Rough figures, taken from calculations and perturbed at random.

When the complex formed by a Si dopant on an Y site and a Zr dopant on an Y site in bixbyite Y₂O₃ is treated with approximate HSE, the E(3+/2+) - E_VBM is about 0.64 eV.
The E(1+/1-) - E_VBM that approximate HSE assigns to the complex formed by a N dopant on a C site and an O interstitial defect in 4H-SiC is 1.98 eV.
Entry for a Si dopant on a Zr site in monoclinic ZrO₂ (remark: some electrons of Si_Zr(-2) may be the host's own): approximate r²SCAN E(1-/2-) - E_VBM = 4.9 eV.
The value we adopt for the approximate r²SCAN E(1+/0) - E_VBM of O vacancy in cubic Y2O3 (Ia-3) is about 3.7 eV.
As for Al on C's site next to O on C's site in C (Fd-3m), the E(0/1-) - E_VBM with approximate r²SCAN comes out at about 2.29 eV.
Next is the complex formed by a C dopant on an Al site and a F dopant on an O site in α-Al₂O₃ (R3̄c) (remark: C_Al–F_O(-3) has rearranged away from the named sites; C_Al–F_O(-4) can rearrange into a lower defect; C_Al–F_O(-4) has rearranged away from the named sites; C_Al–F_O(-4) may not be converged; C_Al–F_O can rearrange into a lower defect), where approximate r²SCAN puts the E(3-/4-) - E_VBM at 5.6 eV.
